These calculated values have been blurred a little, so none is exact.

Turning to Ta-doped Au at 700 K, the approximate r²SCAN segregation energy at the most favorable site amounts to about -0.4 eV.
In the case of Cd-doped Rh at 700 K, the segregation energy at the most favorable site from approximate r²SCAN is about -0.92 eV.
Note that the approximate r²SCAN segregation energy at the most favorable site for Co-doped Ti at 500 K is -1.2 eV.
Within the approximate r²SCAN approximation, the segregation energy at the most favorable site for Br-doped Cu at 750 K takes the value -1.55 eV.
For Mn-doped Ta at 400 K, approximate r²SCAN gives the segregation energy at the most favorable site as -0.75 eV.
For Na-doped Ru at 800 K, the approximate r²SCAN segregation energy at the most favorable site is -1.14 eV.
Approximate r²SCAN predicts the segregation energy at the most favorable site for K in hcp Co at 800 K to be -1.8 eV.
For Pb-doped Cu at 700 K, approximate r²SCAN gives the segregation energy at the most favorable site as about -1.40 eV.
Turning to Sc-doped Ni at 850 K, the approximate r²SCAN segregation energy at the most favorable site amounts to -0.70 eV.
For Be in Ta at 650 K, the approximate r²SCAN segregation energy at the most favorable site is -2.60 eV.
Note that the approximate r²SCAN segregation energy at the most favorable site for Ag-doped Au at 600 K is -0.35 eV.
For Nb-doped Ru at 600 K, the approximate r²SCAN segregation energy at the most favorable site is about -0.2 eV.
